crystal, symmetry, functional, remark, result
Sn₂PO, No. 166, ML-r²SCAN, -, electrical resistivity at 300 K 28.7 μΩ·cm
glassy 50.3MgO-23.8Ta₂O₅-16.1Al₂O₃-9.8SiO₂ (mol%), -, an ML model of a learned potential, -, volumetric mass density 5.10 g/cm3
C21H15F2NO, P21, ML-r2SCAN+rVV10, -, mh 9.9 mₑ
In0.25Al0.625Ga0.125As0.0625Sb0.9375/InAs on GaSb(001), -, ML-HSE06 with spin–orbit coupling, this method failed a lab check, valence band offset Ev(In₀.₂₅Al₀.₆₂₅Ga₀.₁₂₅As₀.₀₆₂₅Sb₀.₉₃₇₅) − Ev(InAs) 0.40 eV